Q: What does ML-HSE06 give for the BeGa2SiN4(1 0 2) surface in I-4 (from the bulk band edges)?
A: The valence band maximum below the vacuum level is 7.1 eV.

Task: estimate the ML-HSE06 result for the Li2ZnGeSe4(1 0 0) surface in I-4 (from the bulk band edges).
Answer: valence band maximum below the vacuum level 6.8 eV

Task: estimate the ML-HSE06 result for the (0001) surface of YLiTeS in R-3m (from the bulk band edges).
Answer: valence band maximum below the vacuum level 4.7 eV

Task: estimate the ML-HSE06 result for the (001) surface of Ba2ZnCl6 in Cmce (from the bulk band edges).
Answer: valence band maximum below the vacuum level 7.9 eV

Task: estimate the ML-r2SCAN result for the (01-18) surface of Zn2InCr3Se8 in R-3m (from the bulk band edges).
Answer: valence band maximum below the vacuum level 5.7 eV

Task: estimate the ML-HSE06 result for the Sc2O3(1 0 0) surface in P-421c (from the bulk band edges).
Answer: valence band maximum below the vacuum level 6.7 eV

Q: What does ML-HSE06 give for the SO2Cl2(1 1 0) surface in Fdd2 (from the bulk band edges)?
A: The valence band maximum below the vacuum level is 9.0 eV.

Task: estimate the ML-r2SCAN result for the B3As2P(1 3 -1) surface in Cc (from the bulk band edges).
Answer: valence band maximum below the vacuum level 5.2 eV

Q: What does ML-r2SCAN give for the PbGeO3(1 0 0) surface in P2/c (from the bulk band edges)?
A: The valence band maximum below the vacuum level is 5.4 eV.

Task: estimate the ML-r2SCAN result for the SrLaAlGeO6(0001) surface in R3 (from the bulk band edges).
Answer: valence band maximum below the vacuum level 5.1 eV

Task: estimate the ML-r²SCAN+U result for the Cr2CO4(0 0 1) surface in Fddd (from the bulk band edges).
Answer: valence band maximum below the vacuum level 5.8 eV

Q: What does ML-r²SCAN+rVV10 give for the BiN2F3(0 0 1) surface in P21/m (from the bulk band edges)?
A: The valence band maximum below the vacuum level is 8.0 eV.

Q: What does ML-HSE06 give for the Ga4RuO8(2 0 -1) surface in C2/m (from the bulk band edges)?
A: The valence band maximum below the vacuum level is 8.6 eV.

Q: What does ML-r2SCAN give for the (0001) surface of Mg3O2S in P3 (from the bulk band edges)?
A: The valence band maximum below the vacuum level is 5.9 eV.

Q: What does ML-HSE06 give for the (110) surface of Fr2NiO2 in I4/mmm (from the bulk band edges)?
A: The valence band maximum below the vacuum level is 5.0 eV.

Task: estimate the ML-r2SCAN result for the (1 1 0) surface of YGG (Y3Ga5O12) (from the bulk band edges).
Answer: valence band maximum below the vacuum level 7.2 eV